According to ML-r2SCAN, F₅NaSe [No. 15] has an electron effective mass of 2.69 m_0. According to ML-r2SCAN, Bi₄Ge₃O₁₂ (bismuth germanate) [No. 7] has an electron effective mass of 1.58 m_0.